Machine-learning estimates:

Calculations on Ti4Co4Ir5 (I4/m) with ML-r²SCAN yield an interband imaginary permittivity ε″ at 1 eV of 40.2.